According to ML-r²SCAN, Cu2CaO4 (space group I41/amd) has a m_e* of 1.71 m0.
According to ML-r²SCAN, Cs2SePu3O12 (space group R-3m) has a m_e* of 4.5 m0.
According to ML-r²SCAN, Ca2MgO3 (space group Cmc21) has a m_e* of 0.47 m0.
According to ML-r²SCAN+U, Sr3YCr2O8 (space group P1) has a m_e* of 4.6 m0.